Sr3TlNb4O14F (space group P4bm) by ML-r²SCAN => energy of formation -2.94 eV/atom
intermetallic TcCa4(011) surface (space group Fmmm) by ML-r²SCAN => surface energy 0.53 J/m2
MgCO3 (10-14) (R-3c) with a TlBiTe2 (0001) (R-3m) overlayer by ML-r²SCAN+rVV10 (remark: this method failed a lab check) => work of separation 0.21 J/m²
β-Al0.75Ga1.25O3/β-In0.25Ga1.75O3 heterojunction, (001) orientation, at the in-plane lattice constant of β-AlGaO3 by an ML model of a dielectric-dependent hybrid with spin–orbit coupling (remark: this method failed a lab check) => electron barrier from the first layer into the second -0.93 eV